Estimates, from a fitted model

# ML-estimated effective mass of electrons [m₀]; ML-estimated highest phonon frequency [cm⁻¹]
GeO (germanium monoxide) | 0.44, 571
Ca2Mg(BO3)2 | 0.72, 1295
Hf0.7Zr0.3Cl2.87 | 1.5, 376
Cu2.67Ag0.33SbS4 | 0.21, 348
NPSe | 0.8, 1108
InP0.7Sb0.3 | 0.047, 312
In4F7 | 0.57, 458
KHgP | 0.079, 270